Estimated by a model fitted to DFT

monoclinic Ga2O3, substitutional beryllium on the gallium site paired with the chromium interstitial (Be_Ga–Cr_i) by ML-estimated HSE06 => binding energy Eb (> 0 is attractive) for (Be_Ga-Cr_i)× formed from Be_Ga′ + Cr_i• 1 eV
alpha-Al2O3 (space group R-3c), Hf on Al's site next to Ta on Al's site by estimated HSE06 => binding energy Eb (> 0 is attractive) for (Hf_Al-Ta_Al)′′ formed from Hf_Al′ + Ta_Al′ 2.25 eV
TiN (space group Fm-3m), K migration by the vacancy mechanism, rock-salt, on N's site, paired with a vacancy of N by estimated r2SCAN => migration barrier 3.23 eV
α-quartz SiO2 (space group P3221), substitutional barium on the silicon site paired with substitutional beryllium on the silicon site (Ba_Si–Be_Si) by ML-estimated HSE06 => binding energy Eb (> 0 is attractive) for Fermi level at the conduction band minimum -1.97 eV
ceria (CeO2) (space group Fm-3m), Ge on Ce's site next to interstitial N by ML-predicted HSE06 (remark: shallow levels aren't counted) => (-/3-) thermodynamic transition level above the valence band edge 3.33 eV
α-GaN, substitutional sulfur on the nitrogen site paired with the carbon interstitial (S_N–C_i) by ML-HSE06 (remark: shallow levels aren't counted) => (2+/+) thermodynamic transition level above the valence band edge 1.12 eV
β-Si3N4 (space group P63/m), vacancy-mediated iodine diffusion on the nitrogen sublattice, q = +1 by surrogate HSE06 => migration barrier 5.12 eV
sinoite (Si2N2O), substitutional indium on the silicon site paired with substitutional tin on the silicon site (In_Si–Sn_Si) by ML-predicted HSE06 => binding energy Eb (> 0 is attractive) for Fermi level at the valence band maximum 0.15 eV